Neural-network predictions for possibly hypothetical materials (not first-principles results)

## SrTiO₃/Na₀.₅K₀.₅NbO₃, pseudomorphic on CaSnO₃(001)
an ML model of a dielectric-dependent hybrid+SOC results
remark: this method failed a lab check
hole barrier from the first layer into the second: 0.2 eV

## MgZnSe2 in Pmc21, Zn on Se's site
ML-DD-RSH-CAM results
remark: further charges may be stable
transition level above valence band (+1/0): 2.5 eV

## K2SnP2S6 in P-3
ML-r2SCAN results
electronic permittivity by r2SCAN: 5.2

## ErAs on top of BAs(001)
ML-r2SCAN results
interface energy: 1.1 J/m²

## YCoGe3 in Cmmm, Ge migration by the interstitial mechanism, path: the easiest
ML-r2SCAN on a learned potential's paths results
migration barrier: 0.4 eV

## TbBiO2Cl2 in P1
ML-HSE06 results
formation energy: -2.3 eV/atom

## GdAlO₃(001)/cubic GaN(110) stack
ML-r2SCAN+rVV10 results
remark: this method failed a lab check
work of separation: 2.5 J/m²

## orthorhombic BO in Imm2, B self-interstitial
an ML model of the study of a defect (r2SCAN, against HSE06's band edges) results
remark: further charges may be stable
defect's formation energy in mid-gap, under the growth that favours it: 5.1 eV

## monoclinic Ce₂OBr₃ in C2/m
ML-r2SCAN+rVV10 results
hole mass: 21 m_e

## a-Sn₀.₁₁Ge₀.₄Se₀.₃₆S₀.₁₃
ML-r2SCAN+rVV10 results
remark: a learned potential made the glass
Young's modulus: 31 GPa

## a-Bi₀.₄₅La₀.₃₅Hf₀.₂O₁.₆
ML-r2SCAN+rVV10 results
remark: a learned potential made the glass
density: 7.7 g/cm³

## monoclinic In₂Ga₆Ag₃P₃Se₉ in C2
ML-r2SCAN results
electron effective mass: 0.11 m_e

## tetragonal La₈Sn₅Te in I4̄, paired La-on-Te and Te-on-La antisites, charge: 0
ML-r2SCAN+rVV10 results
energy to exchange two nearby atoms: 2.8 eV

## Sr3Ga2SnGe3O14 in P321, (10-10) surface
ML-r2SCAN results
surface energy: 1.1 J/m2

## monoclinic Cd₃In₃Ga₆O₁₁ in C2/m, (110) surface
ML-r2SCAN results
surface energy: 0.6 J/m2

## triclinic ReH₁₀C₁₈F₁₃ in P1̄
ML-r2SCAN+rVV10 results
formation energy: -0.7 eV/atom